# Surrogate-model predictions for materials that may not exist (not simulated directly)

At the ML-r2SCAN level, the (100) surface of Ba7SrTi8O24 [I4mm] shows a filled surface-state position with respect to the VB maximum of 0.179 eV.